Surrogate-model predictions

Compound & Symmetry & System & Functional & Remark & Result \\
\hline
CdTe & F-43m & Ta on interstitial sites with charge +1, zinc-blende & ML-estimated r2SCAN & - & hopping barrier for long-range diffusion 1.01 eV \\
diamond & - & F_i-N_i complex & surrogate HSE06 & - & charge-neutral pair binding energy 4.14 eV \\
La2O3 & P-3m1 & mobile interstitial Se in the 0 charge state, hexagonal & ML-predicted HSE06 & - & kinetic barrier to long-range diffusion 0.79 eV \\
anatase TiO2 & - & Mo_Ti-H_i pair & surrogate HSE06 & shallow levels aren't counted & position of the +3/+2 level above the VBM 2.85 eV \\
rutile SnO2 & - & La at a Sn site next to Nb replacing a Sn atom & ML-estimated HSE06 & - & binding energy (positive if they attract) (Fermi level at mid-gap) 0.8 eV \\
Si2N2O & Cmc21 & first-neighbour pair formed by a vacancy on the N sublattice and the N monovacancy & estimated HSE06 & - & binding energy at E_F = mid-gap 1.53 eV \\
HfZrO4 & Pc & nearest-neighbour pair of the Ag_Zr substitutional defect and one Li atom in an interstitial position, an ordered alloy & ML-estimated HSE06 & - & association energy for Ag_Zr(+1) + Li_i(+1) → Ag_Zr–Li_i(+2) 0.34 eV \\
alpha-quartz GeO2 & - & nearest-neighbor pair of interstitial Cl and a vacancy on the O site & estimated HSE06 & shallow levels aren't counted & +2/+1 ionization level above the VBM 0.99 eV \\
wurtzite GaN & - & complex of germanium substituting for gallium and interstitial gallium & ML-estimated HSE06 & - & pair binding energy for a Fermi level at the conduction band's bottom 0.37 eV \\
alpha-SnO & P4/nmm & complex of C in place of one O atom and substitutional Mo on the Sn sublattice & estimated HSE06 & - & neutral-state association energy 0.5 eV \\
zinc-blende GaSb & - & complex of boron on the gallium site and a P_Ga substitution & ML-predicted HSE06 & - & binding energy (positive if they attract) (Fermi level at the conduction band's bottom) 0.12 eV \\
β-Ga2O3 & - & Y at a site normally held by Ga and a single S atom replacing O on neighbouring sites & surrogate HSE06 & shallow levels aren't counted & transition level below conduction band (+4/+2) 2.95 eV \\
monoclinic HfO2 & - & beryllium atom occupying a hafnium site next to an extra, interstitial nitrogen atom & estimated HSE06 & shallow levels aren't counted & (-1/-3) level measured from the valence band maximum 3.49 eV \\
zinc-blende InP & F-43m & Cd in place of one In atom beside B at an In site & ML-estimated HSE06 & - & binding energy (positive if they attract) (Fermi level at the valence band's top) 0.04 eV \\
ZnSe & F-43m & Ta atom at an interstitial site with charge +2, zinc-blende & ML-r2SCAN & - & hopping barrier for long-range diffusion 1.25 eV \\
monoclinic ZrO2 & - & fluorine atom at an interstitial site paired with a Ni_i interstitial & ML-estimated HSE06 & shallow levels aren't counted & transition level for 0/-1 relative to the VBM 3.39 eV \\
tetragonal SrTiO3 & I4/mcm & Fe substituting for Ti and the Mn interstitial side by side & estimated HSE06 & - & binding energy of the pair in charge state +5 0.01 eV \\
AlAs & F-43m & mobile interstitial Ni, q = +2, zinc-blende & estimated r2SCAN & - & energy barrier for diffusion (excluding formation) 0.71 eV \\
4H-SiC & - & B_Si-Na_i pair & ML-predicted HSE06 & - & binding energy (positive if they attract) (B_Si(-1) + Na_i(+1) → B_Si–Na_i(0)) 0.93 eV \\
rock-salt MgO & - & complex of Y replacing a Mg atom and an O interstitial & ML-HSE06 & - & association energy for Y_Mg(+1) + O_i(0) → Y_Mg–O_i(+1) 0.16 eV \\
Cu2O & Pn-3m & +4 state of Ti interstitial, cuprite & ML-predicted HSE06 & - & diffusion barrier 0.9 eV \\
crystalline InGaZnO4, with Ga and Zn ordered in rows & - & Al on In's site next to interstitial O & estimated HSE06 & - & binding energy for all-neutral constituents 0.4 eV \\
zinc-blende SiGe & - & Ga replacing a Si atom paired with Pt on the Si site, an ordered alloy & surrogate HSE06 & - & binding energy (positive if they attract) (Ga_Si(-1) + Pt_Si(0) → Ga_Si–Pt_Si(-1)) 0.07 eV \\
bulk 2H-WS2 & - & N replacing a S atom beside a Mg atom occupying a W site & ML-HSE06 & - & binding energy with pair and constituents neutral 0.59 eV \\
bulk hexagonal BN & - & B substituting for N paired with Ni at a B site & surrogate HSE06 & shallow levels aren't counted & 0/-1 ionization level above the VBM 2.65 eV \\
hafnon, HfSiO4 & - & extra, interstitial K atom beside substitutional Mg on the Hf sublattice & ML-HSE06 & - & binding energy (positive if they attract) (Fermi level at mid-gap) 1.58 eV \\
bixbyite In2O3 & - & mobile interstitial C with charge +4 & ML-estimated r2SCAN & - & migration enthalpy 1.76 eV \\
TaN & P-6m2 & Pd_N with a neighbouring V_N, WC-type & surrogate r2SCAN & - & migration barrier 4.82 eV \\
cubic Sc2O3 & Ia-3 & fluorine replacing an oxygen atom paired with a C_i interstitial & ML-HSE06 & shallow levels aren't counted & ε(+1/-1) above the valence band maximum 3.56 eV \\
Si & Fd-3m & palladium hopping via vacancies, diamond-cubic, on Si's site, paired with a vacancy of Si, charge +1 & ML-predicted r2SCAN & - & migration barrier 1.15 eV \\
β-Si3N4 & - & P_N-V_N pair & ML-predicted HSE06 & - & binding energy (positive if they attract) (Fermi level at mid-gap) 1.08 eV \\
α-quartz SiO2 & - & P on Si's site next to interstitial Cu & ML-estimated HSE06 & shallow levels aren't counted & (0/-2) level measured from the valence band maximum 7.15 eV \\